| crystal | functional | interfacial energy [J/m^2] |
|---|---|---|
| LaPd3 contact on GaN(000-1) | ML-r2SCAN | 1.2 |